ML estimates for possibly hypothetical materials (not calculations)

Crystal  Symmetry  Case  Theory  Remark  Result
HgV$_{2}$O$_{2}$F$_{8}$  P-1, no. 2  -  ML-r2SCAN and r2SCAN+rVV10  -  high-frequency dielectric constant 2.9
Bi(0001) on a Mo$_{2}$C(111) (ζ-Fe2N structure) substrate  -  -  ML-r2SCAN+rVV10  this method failed a lab check  work of separation 1.9 J/m²
Zn$_{0.625}$Cd$_{0.375}$S$_{0.375}$Te$_{0.625}$/InAlAs (31.25% In) heterojunction (substrate: GaAs(001))  -  -  ML-HSE06 with spin–orbit coupling  this method failed a lab check  conduction band step from the first layer to the second layer 0.2 eV
Nb$_{2}$AuSi$_{3}$  P4$_{2}$/n, no. 86  -  ML-r²SCAN  -  shear modulus G 89 GPa
Dy$_{2}$O$_{3}$(110) (Ia-3)/HfSiO$_{4}$(110) (I4$_{1}$/amd) interface  -  -  ML-r2SCAN+rVV10  this method failed a lab check  work of separation 1.5 J/m²
Mn$_{2}$FeB$_{2}$  Cmmm, no. 65  (110) surface plane  ML-r²SCAN  -  surface energy σ 2.8 J/m²
RhGe  P6/mmm, no. 191  (0001) surface plane  ML-r²SCAN  -  E$_{ads}$(N) from r2SCAN 0.6 eV
Sc$_{2}$BeSi  P2$_{1}$/m, no. 11  -  ML-r²SCAN  -  incompressibility 89 GPa